Output of a DFT surrogate for materials that may not exist (not simulated directly).

We ran ML-RPBE on the Fe9Al7 (001) surface [P4mm, no. 99] and found that its OH adsorption energy (RPBE) is -1.00 eV. When MgNbAu2 [P-6m2, no. 187] is calculated with ML-r²SCAN, the intraband plasma energy at the r2SCAN level is 4.96 eV.